Estimates, from a fitted model

Columns: ML-estimated Debye θ [kelvin]; ML-estimated thermal conductivity λ [W/(cm K)]; ML-estimated enthalpy of formation from the elements [eV/atom]; ML-estimated Young's modulus [GPa]
Ca0.44Sr0.56Pd3P is 225 0.15 -0.8 115
Cmcm CaNd2Rh is 159 0.14 -0.43 37.2
Sr2Mn3Co6Mo2O18 is 402 0.022 -2.0 122
Im-3m Ga7As3 is 281 0.12 -0.17 90
Cs6.98Rb0.02Ga3As6 is 133 0.0075 -0.60 20.5
MgNi2Si is 434 0.64 -0.47 173
Bi1.31PdPb0.69 is 148 0.14 -0.24 54
AgZnAlSe3 is 231 0.0078 -0.77 59
Ba0.85Ir4P3As9 is 324 0.052 -0.59 188
ZrP1.74S0.26 is 478 0.072 -1.2 188
BaSi12Au4 is 351 0.13 -0.15 123
Sr11GaSb9 is 206 0.009 -1.1 49.6
K3Ga2P3 is 254 0.029 -0.56 35.5
Fe2Mo4C0.9N0.1 is 440 0.08 -0.06 292
LiRe2O6 is 428 0.12 -1.8 209
SbH5 is 174 0.035 0.27 10.6
Ga2Se2S is 256 0.019 -0.9 58
TaSeTe is 169 0.053 -0.66 61
Cu0.03TaS1.8O0.2 is 257 0.032 -1.3 99
La(AlSi)2 is 375 0.33 -0.51 104
LaMoB4 is 662 0.11 -0.59 358
MoPdP8 is 556 0.077 -0.36 223
Re2Ge3Mo3 is 362 0.10 -0.15 280
NaGaSi is 305 0.042 -0.15 54
AsPt3 is 205 0.034 -0.24 127
CaNi5P3 is 426 0.11 -0.76 191
K3MnC6O6 is 322 0.023 -1.2 43.3
BaCa2Se2O is 267 0.023 -2.6 77
PrAl2Cr2 is 313 0.047 -0.23 106
KInAg4Te2S2 is 149 0.0025 -0.45 32.5
C2/m Gd3Fe0.19As1.81 is 226 0.017 -1.2 88
CeCr4C4 is 549 0.072 -0.28 262